These calculated values have been blurred a little, so none is exact.

With exchange and correlation described by approximate r²SCAN, the energy change on moving the impurity from the interior of GaAs to the interior of In0.5Ga0.5P for substitutional Cd on the Ga or In site at the In0.5Ga0.5P/GaAs(001) heterointerface (areal density 1.56 × 10¹⁴ cm⁻²) is -0.01 eV.
In approximate r²SCAN, the unrelaxed Wad associated with a film of crystalline Ta3V on amorphous HfO2, interfacial oxygen 4.5 nm⁻² (remark: a learned potential made the glass) is about 3.1 J/m².
Turning to substitutional P on Si site 1 (3 Ge and 1 Si neighbors) in layer 2 of the a-Ni0.50(Si,Ge)0.50/Si0.5Ge0.5 interface (sample 4), the approximate r²SCAN (Ansatz, unrelaxed, k points: 2) shift in the Schottky barrier for electrons amounts to about -0.39 eV.
We consider Sb_i diffusion in zinc-blende InP (q=+3), for which the approximate r²SCAN E_mig for 3D diffusion is about 0.84 eV.
We report the approximate HSE06+SOC CBO (InAs0.1875P0.8125 − In0.5625Al0.4375As) for In0.5625Al0.4375As/InAs0.1875P0.8125 on InP(001) as about -0.44 eV.
Within the approximate HSE06+SOC approximation, the segregation energy relative to the bulk for the S-doped Si0.5Ge0.5/a-Ti0.50(Si,Ge)0.50 junction (wide sample 3, dopant on Si site 3 in plane 1, next to 2 Ti + 2 Ge + 1 Si) takes the value -2.69 eV.
Using approximate r²SCAN (VASP, unrelaxed, k points: 4), we find that the shift in the Schottky barrier for electrons for sample 3 of the contact of amorphous Ti0.33(Si,Ge)0.67 on Si0.5Ge0.5 with Ge replaced by P at plane 3, site 3 (3 Ge and 1 Si neighbours) is about -0.62 eV.
